Estimates for ideal, clean interfaces

[ML-estimated r2SCAN+rVV10] Ce(001)/ZnF₂(110) interface (remark: this method failed a lab check: a work of adhesion's change between two substrates): work of separation (WoS) = 1.7 J/m^2
[ML-estimated r2SCAN+rVV10] Pmc2₁ AlGaN₂(100) [wurtzite (11-20)] grown on R-3c LaAlO₃(11-20): work of interfacial separation = 2.2 J/m^2
[ML-estimated r2SCAN+rVV10] P4/mcc TaTe₄(100) grown on P-3m1 Pr₂O₃(0001) (remark: this method failed a lab check: work of separation): work of interfacial separation = 0.6 J/m^2
[ML-estimated r2SCAN+rVV10] Fm-3m Cu(100) grown on R3m NiS(10-11): work of interfacial separation = 2.1 J/m^2
[ML-estimated r2SCAN+rVV10] Fm-3m Co2FeAl(110) on I4/mmm La2BiO2(101): work of interfacial separation = 1.8 J/m^2
[ML-estimated r2SCAN+rVV10] P4/nmm LiOH(001) grown on Fm-3m PbS(110): work of interfacial separation = 0.4 J/m^2
[ML-estimated r2SCAN+rVV10] Fm-3m K2SnCl6(110) on Pmn21 AgCd2GaS4(100): work of interfacial separation = 0.3 J/m^2
[ML-estimated r2SCAN+rVV10] Fd-3m Ge(100) grown on Cmcm AgCuS(010): work of interfacial separation = 1.5 J/m^2
[ML-estimated r2SCAN+rVV10] P6₄22 TaSi₂(10-10) grown on I4₁/amd TbAsO₄(100) (remark: this method failed a lab check: work of separation): work of interfacial separation = 1.5 J/m^2
[ML-estimated r2SCAN+rVV10] P4/mmm MnGa(001) grown on P6₃/mmc WSe₂(0001) (remark: this method failed a lab check: work of separation): work of interfacial separation = 1 J/m^2
[ML-estimated r2SCAN+rVV10] P6₃/mmc TaS₂(0001) grown on P6₃/mmc Ti₂AlN(10-10): work of interfacial separation = 1.5 J/m^2
[ML-estimated r2SCAN+rVV10] P-3m1 NiTe₂(0001) grown on Fm-3m Ag(111): work of interfacial separation = 1.2 J/m^2
[ML-estimated r2SCAN+rVV10] Sc(0001)/SrVO₃(110) interface (remark: this method has passed no lab check, and failed one on pairs that react): work of separation (WoS) = 3.4 J/m^2
[ML-estimated r2SCAN+rVV10] P6₃/mmc Ti₃AlC₂(0001) grown on Pm-3m Ni₃Si(111): work of interfacial separation = 4.7 J/m^2
[ML-estimated r2SCAN+rVV10] P6/mmm YSi₂(10-11) grown on P4/mbm YB₄(100): work of interfacial separation = 2.2 J/m^2
[ML-estimated r2SCAN+rVV10] Fm-3m Co₂MnSi(110) grown on P6₃/mmc Be(0001): work of interfacial separation = 3.8 J/m^2
[ML-estimated r2SCAN+rVV10] Re(0001)/diamond-type C(111) interface (remark: this method failed its lab check): work of separation (WoS) = 2.7 J/m^2
[ML-estimated r2SCAN+rVV10] Fm-3m ZrB₁₂(100) grown on Pm-3m TlCl(100) (remark: this method failed a lab check: work of separation): work of interfacial separation = 0.6 J/m^2
[ML-estimated r2SCAN+rVV10] P4₂/nmc Nb₄O₅(100) grown on P6₃/mmc Co(0001): work of interfacial separation = 3.3 J/m^2
[ML-estimated r2SCAN+rVV10] Pd(111)/N-terminated Ta₂N(11−21) interface (remark: this method has passed no lab check, and failed one on pairs that react): work of separation (WoS) = 3 J/m^2
[ML-estimated r2SCAN+rVV10] P-3m1 HfS₂(0001) grown on P6₃/mmc LaSeF(0001): work of interfacial separation = 0.2 J/m^2
[ML-estimated r2SCAN+rVV10] Pm-3m ZrRh₃(110) grown on Pm-3m TiRe(100): work of interfacial separation = 5.4 J/m^2
[ML-estimated r2SCAN+rVV10] Pnnm FeP₂(001) grown on Pnma Sr₂Sn(100): work of interfacial separation = 1.8 J/m^2
[ML-estimated r2SCAN+rVV10] Cmcm ScGe(111) grown on R-3m YOF(0001) (remark: this method failed a lab check: work of separation): work of interfacial separation = 0.7 J/m^2